These calculated values have been blurred a little, so none is exact

Within approximate hybrid DFT (HSE06), a defect pair of a substitutional calcium impurity at the aluminum site and interstitial hydrogen in alpha-Al2O3 in R-3c is found to have a transition level above valence band (+1/0) of 0.72 eV.
A defect pair of bismuth on a lattice site and platinum on a lattice site in Si was studied in approximate hybrid DFT (HSE06), where its transition level above valence band (+1/0) equals 0.24 eV.
A defect pair of a substitutional tin impurity at the hafnium site and a substitutional titanium impurity at the hafnium site in m-HfO2 was studied in approximate hybrid DFT (HSE06), where its transition level above valence band (0/-1) equals 3.79 eV.
Within approximate hybrid DFT (HSE06), a defect pair of a boron antisite on the nitrogen site and a substitutional silicon impurity at the boron site in h-BN is found to have a transition level above valence band (+1/0) of 2.43 eV.
A defect pair of a substitutional lanthanum impurity at the hafnium site and a substitutional magnesium impurity at the hafnium site in HfZrO4 in Pc (ordered arrangement of the alloy atoms) was studied in approximate hybrid DFT (HSE06) (remark: the host may rearrange around La_Hf–Mg_Hf(+2); the host may rearrange around La_Hf–Mg_Hf(+1)), where its transition level above valence band (+2/+1) equals 0.39 eV.